Mo$_{2}$S$_{4}$Sr (space group No. 57) | ML-r2SCAN meta-GGA | electron density of states mass 1.99 m_e